Estimates for ideal, clean interfaces

{"compound": "Fd-3m MgCu2(111) deposited on I41md NbAs(001)", "method": "ML-r2SCAN+rVV10", "work of separation [J/m^2]": 3.7}